Estimates for ideal, clean interfaces

When monoclinic Ni$_3$Sn$_4$(001)/rhombohedral LaCuO$_3$(01-12) is calculated with ML-r2SCAN+rVV10, the interface separation energy is 2.92 J/m^2.
When P63/mmc Ru(0001) on Pm-3m Fe4N(110) is calculated with ML-r2SCAN+rVV10, the interface separation energy is 4.75 J/m^2.